Surrogate-model predictions

body-centered cubic Na(110) deposited on tetragonal CuAl2(211); ML-r²SCAN+rVV10; work of separation (WoS): 1.17 J/m2
Immm Nb3B4(001) on P6/mmm SrAg5(10-10); ML-r²SCAN+rVV10; work of separation (WoS): 2.64 J/m2
Fd-3m YRh2(100) on R-3m LiPb(10-11); ML-r²SCAN+rVV10; work of separation (WoS): 2.17 J/m2
orthorhombic Fe3C(110) deposited on hexagonal Ta2AlC(0001); ML-r²SCAN+rVV10; work of separation (WoS): 4.81 J/m2
monoclinic NbSe3(001) deposited on cubic GaSb(110); ML-r²SCAN+rVV10 (remark: this method failed a lab check: work of separation); work of separation (WoS): 0.4 J/m2
hexagonal Ru7B3(10-10) deposited on tetragonal ZrH2(101); ML-r²SCAN+rVV10; work of separation (WoS): 3.62 J/m2
Fd-3m LaRh2(110) on P21/c MoO2(100); ML-r²SCAN+rVV10; work of separation (WoS): 2.07 J/m2
P213 RuSi(110) on I-42d AgInS2(110); ML-r²SCAN+rVV10; work of separation (WoS): 1.61 J/m2
CuAu-type NbIr(110) deposited on Cu3Au-type HfIr3(100); ML-r²SCAN+rVV10; work of separation (WoS): 7.83 J/m2
Fm-3m K2SnCl6(111) on R3m Sb2TeSe2(0001); ML-r²SCAN+rVV10; work of separation (WoS): 0.25 J/m2
tetragonal YSi2(103) deposited on orthorhombic CaCl2(010); ML-r²SCAN+rVV10 (remark: this method failed a lab check: work of separation); work of separation (WoS): 0.49 J/m2
P-3m1 SiTe2(0001) on Pm-3n Nb3Au(111); ML-r²SCAN+rVV10; work of separation (WoS): 3.09 J/m2
orthorhombic TiGe2(010) deposited on rhombohedral Sb2Te3(0001); ML-r²SCAN+rVV10 (remark: this method failed a lab check: work of separation); work of separation (WoS): 0.59 J/m2
hexagonal Mo2GaC(10-12) deposited on orthorhombic CaSO4(100); ML-r²SCAN+rVV10 (remark: this method failed a lab check: work of separation); work of separation (WoS): 0.65 J/m2
Pm-3m Ni3Si(100) on P4/mmm CoPt(001); ML-r²SCAN+rVV10; work of separation (WoS): 4.5 J/m2
FeSi-type PdGa(100) deposited on cubic SrF2(111); ML-r²SCAN+rVV10 (remark: this method failed a lab check: work of separation); work of separation (WoS): 0.44 J/m2
R-3c InF3(01-12) on Pbcn MgNb2O6(100); ML-r²SCAN+rVV10; work of separation (WoS): 1.02 J/m2
FeB-structured HfSi(111) covered by Mg(0001); ML-r²SCAN+rVV10 (remark: this method has passed no lab check, and failed one on pairs that react); interfacial cleavage energy: 1.86 J/m2
tetragonal Hf5Te4(110) deposited on B2 TlCl(100); ML-r²SCAN+rVV10 (remark: this method failed a lab check: work of separation); work of separation (WoS): 0.34 J/m2
Ti-ended 211 MAX-structured Ti2SC(0001) covered by TiN(001); ML-r²SCAN+rVV10 (remark: this method has passed no lab check, and failed one on pairs that react); interfacial cleavage energy: 2.83 J/m2
tetragonal Sr4P2O(001) deposited on orthorhombic ZnSiN2(100); ML-r²SCAN+rVV10; work of separation (WoS): 1.96 J/m2
tetragonal TaO2(100) deposited on trigonal SrGeTeO6(11-22); ML-r²SCAN+rVV10 (remark: this method failed a lab check: work of separation); work of separation (WoS): 1.97 J/m2
TaN(10-10) [P-6m2] deposited on cubic Fe(110); ML-r²SCAN+rVV10; work of separation (WoS): 3.34 J/m2
cubic LaZn(100) deposited on NaCl-type TbTe(100); ML-r²SCAN+rVV10; work of separation (WoS): 1.36 J/m2
AlB2-type ThNi2(0001) deposited on cubic Rb2S(111); ML-r²SCAN+rVV10 (remark: this method failed a lab check: work of separation); work of separation (WoS): 0.65 J/m2
cubic perovskite-structured KTaO3(110) covered by Cr(110); ML-r²SCAN+rVV10 (remark: this method failed a lab check: a work of adhesion's change between two substrates); interfacial cleavage energy: 1.89 J/m2
I-42m Cu2ZnGeSe4(001) on P4/nmm PbClF(001); ML-r²SCAN+rVV10; work of separation (WoS): 0.42 J/m2
Fm-3m Ac(100) on P63/mmc V2AlC(0001); ML-r²SCAN+rVV10; work of separation (WoS): 2.56 J/m2
cubic Ir(110) deposited on cubic ScPt(110); ML-r²SCAN+rVV10; work of separation (WoS): 4.56 J/m2
Fm-3m Au(111) on R-3m RbHoS2(0001); ML-r²SCAN+rVV10 (remark: this method failed a lab check: work of separation); work of separation (WoS): 0.35 J/m2
Sb(0001) on Si-ended Mo5Si3(110) (W5Si3 structure); ML-r²SCAN+rVV10 (remark: this method has passed no lab check, and failed one on pairs that react); interfacial cleavage energy: 0.97 J/m2
I-4 ZnAl2Se4(100) on I4/mmm Sr4As2O(001); ML-r²SCAN+rVV10; work of separation (WoS): 0.38 J/m2